This document contains no calculations or measurements, only machine-learned estimates of what each named method would give. Some random noise has been added.

Within the estimated r2SCAN+rVV10 approximation, the interfacial work of separation (both surfaces relaxed, impurity retained by the one that binds it more strongly) for γ-LiAlO2-type LiAlO2(100) coated with NiAl(110), with Cl impurities at 7.0e14 cm⁻² at the boundary (remark: this method failed a lab check: a work of adhesion's change between two substrates) takes the value about 0.3 J/m2.
The table lists the estimated r2SCAN+rVV10 relaxed separation work (lower of the values for leaving the impurity on the film or on the substrate) for Cu(111) bonded to ZrO2(101) (tetragonal zirconia structure) with 6.6 atoms/nm² of H in between (remark: this method failed a lab check: a work of adhesion's change between two substrates) as about 0.6 J/m².
Within estimated r2SCAN+rVV10, the impurity-modified work of separation for a layer of Sn(100) on a substrate of W-ended CuAl2-type W2B(001) with 1.4e15 atoms/cm² of S sandwiched between them (remark: this method has passed no lab check, and failed one on pairs that react) comes to about 0.7 J/m².
The estimated r2SCAN functional places the relaxed film-substrate work of separation for an overlayer of Ca(001) on WC-ended W2C(110) (ζ-Fe2N structure) with S at a dose of 3.3e14 cm^-2 at the buried interface (remark: not checked against measurements) at about 2.1 J/m2.
For the NiAl(110)/FeB-type TiB(101) junction incorporating N at a dose of 4.3e14 cm^-2 (remark: this method has passed no lab check, and failed one on pairs that react), the relaxed work of separation (cost per unit area of detaching the film, with the impurity on the more favourable face) expected from estimated r2SCAN+rVV10 is about 2.3 J/m².
The estimated r2SCAN+rVV10 value of the relaxed work of separation (cost per unit area of detaching the film, with the impurity on the more favourable face) for the RuAl(110)/LaAlO3(10-14) (rhombohedral perovskite structure) interface with 1/4 ML of H (remark: this method failed a lab check: a work of adhesion's change between two substrates) is 1.8 J/m2.
System: a film of Cu(111) on BaO-ended BaZrO3(001) (cubic perovskite structure) with a sheet density of 1.1e15 Cl atoms per cm² at the interface (remark: not checked against measurements); functional: estimated r2SCAN; relaxed film-substrate work of separation: 1.00 J/m2.
Applied to the Ba(110)/tungsten carbide-type MoC(10-10) junction incorporating B at a coverage of 1.50 ML (remark: this method has passed no lab check, and failed one on pairs that react), estimated r2SCAN+rVV10 gives the work of separation (relaxed, with the impurity staying on whichever surface gives the lower energy) as 2.71 J/m2.
The estimated r2SCAN+rVV10 number for the relaxed work of separation of Au(111) bonded to BaSO4(100) (baryte structure) with 4.3 B atoms per square nanometre in between (remark: this method failed a lab check: a work of adhesion's change between two substrates) is about 0.6 J/m².
